ML estimates:

[ML-r2SCAN+U] Na₂Ti₃W(NbO₄)₆ [P1, No. 1]: mean electron mass = 4.0 electron masses
[ML-r2SCAN+rVV10] FeC₈H₁₂Se₄ [P1̄, No. 2]: mean electron mass = 3.9 electron masses
[ML-r2SCAN+rVV10] Cs₂SrPuAl₇As₅Se₇ [P2/m, No. 10]: mean electron mass = 8.0 electron masses
[ML-r2SCAN+rVV10] Sr₆ZrTiSe₅S₅ [P1̄, No. 2]: mean electron mass = 1.92 electron masses
[ML-r2SCAN+rVV10] Tl₂CaPbBr₆ [R3̄, No. 148]: mean electron mass = 0.69 electron masses
[ML-r2SCAN+rVV10] CsSr3GdGaS6 [P-1]: mean electron mass = 1.28 electron masses
[ML-r2SCAN+U] PaTiAlO₆ [P3̄1c, No. 163]: mean electron mass = 9.0 electron masses
[ML-r2SCAN+U] BaAg₂CuV₂O₈ [P1̄, No. 2]: mean electron mass = 19.2 electron masses